Learned estimates of DFT results for known or invented materials.

Task: estimate the ML-r²SCAN+rVV10 result for Ba3SSe2 (P-3m1).
Answer: estimated dE_g^dir/d ln V 1.8 eV